Compound & Theory & Work of separation without relaxation [J m⁻²] \\
\hline
Fe (110)/single-layer Sb$_2$Te$_3$ junction & ML-r2SCAN+rVV10 & 2.26 \\